Machine-learning estimates, not calculations

| crystal | functional | remark | work of separation [J/m²] |
|---|---|---|---|
| wurtzite-derived Zn2PN3(100)/cubic CuCl(110) stack | surrogate r2SCAN+rVV10 | - | 0.31 |
| P-4m2 InGaP2(100) [zincblende (110)] on P4/nmm LaCuOS(102) | surrogate r2SCAN+rVV10 | - | 0.88 |
| Pm-3m NbO(100) on C2/m Ga2O3(100) | surrogate r2SCAN+rVV10 | this method failed a lab check: work of separation | 2.77 |
| hexagonal Tb(0001)/tetragonal Ir3Si(001) stack | surrogate r2SCAN+rVV10 | - | 4.94 |